Task: estimate the ML-DFT-r2SCAN result for intermetallic Pd2CuIn3Sn4 (P-4m2, tetragonal).
Answer: minimum unscreened ħω_p over polarizations 5.32 eV

Task: estimate the ML-DFT-r2SCAN result for Tb3SbO7 (Cmcm, orthorhombic).
Answer: hole eff. mass (c direction) 3.1 m_0

Task: estimate the ML-r2SCAN shifted to the HSE06 gap result for Zn4B6O12Se (C2/c, monoclinic).
Answer: n(0) 1.80

Task: estimate the ML-DFT-r2SCAN result for Li2MnH5 (Pmn21).
Answer: energy of the next same-spin conduction band above the lowest conduction band 0.05 eV